# Properties predicted by machine learning for possibly hypothetical materials (not calculations)

Si(111) contacted by Ti3Au by ML-r2SCAN with HSE06 band edges (remark: this method failed a lab check) => n-type SBH 0.29 eV
PtGe on diamond(111) by ML-r2SCAN with HSE06 band edges (remark: this method failed a lab check) => n-type SBH 4.38 eV
Pt3Sn on AlGaN2(000-1) by ML-r2SCAN with HSE06 band edges (remark: this method failed a lab check) => n-type SBH 2.45 eV
4H-SiC(000-1) contacted by YPt2 by ML-r2SCAN with HSE06 band edges (remark: this method failed a lab check) => n-type SBH 1.08 eV
3C-SiC(110) contacted by Pd3P by ML-r2SCAN with HSE06 band edges (remark: this method failed a lab check) => n-type SBH 0.57 eV
V2AlC on Si(111) by ML-r2SCAN with HSE06 band edges (remark: this method failed a lab check) => n-type SBH 0.40 eV
6H-SiC(0001) contacted by V3Ir by ML-r2SCAN with HSE06 band edges (remark: this method failed a lab check) => n-type SBH 0.91 eV
diamond(110) contacted by CuGa2 by ML-r2SCAN with HSE06 band edges (remark: this method failed a lab check) => n-type SBH 4.30 eV
Nb3Rh on Si(001), with segregated Pt by ML-r2SCAN with HSE06 band edges (remark: this method failed a lab check) => n-type SBH 0.54 eV
O-terminated diamond(110) contacted by CuAl2 by ML-r2SCAN with HSE06 band edges (remark: this method failed a lab check) => n-type SBH 3.17 eV
Hf3Rh5 on AlAs(001) by ML-r2SCAN with HSE06 band edges (remark: this method failed a lab check) => n-type SBH 0.85 eV
Si(110) contacted by Be4B by ML-r2SCAN with HSE06 band edges (remark: this method failed a lab check) => n-type SBH 0.34 eV
diamond(100) contacted by Ni2In3 by ML-r2SCAN with HSE06 band edges (remark: this method failed a lab check) => n-type SBH 4.44 eV
β-Ga2O3(100) contacted by MnNi3 by ML-r2SCAN with HSE06 band edges (remark: this method failed a lab check) => n-type SBH 0.45 eV
AuIn2 on AlGaN2(000-1) by ML-r2SCAN with HSE06 band edges (remark: this method failed a lab check) => n-type SBH 2.74 eV
V2AlC on GaN(10-10) by ML-r2SCAN with HSE06 band edges (remark: this method failed a lab check) => n-type SBH 0.73 eV
3C-SiC(100) contacted by NiGe by ML-r2SCAN with HSE06 band edges (remark: this method failed a lab check) => n-type SBH 0.64 eV
Si(111) contacted by YPb2 by ML-r2SCAN with HSE06 band edges (remark: this method failed a lab check) => n-type SBH 0.29 eV
Hf on 3C-SiC(001) by ML-r2SCAN with HSE06 band edges (remark: this method failed a lab check) => n-type SBH 0.25 eV
LaTe on Si(001) by ML-r2SCAN with HSE06 band edges (remark: this method failed a lab check) => n-type SBH 0.39 eV
SiGe(100) contacted by IrO2 by ML-r2SCAN with HSE06 band edges (remark: this method failed a lab check) => n-type SBH 0.73 eV
c-BN(110) contacted by ZrW2 by ML-r2SCAN with HSE06 band edges (remark: this method failed a lab check) => n-type SBH 3.19 eV
O-terminated diamond(111) contacted by Y2Au by ML-r2SCAN with HSE06 band edges (remark: this method failed a lab check) => n-type SBH 4.34 eV
α-Ga2O3(0001) contacted by CoSi by ML-r2SCAN with HSE06 band edges (remark: this method failed a lab check) => n-type SBH 0.53 eV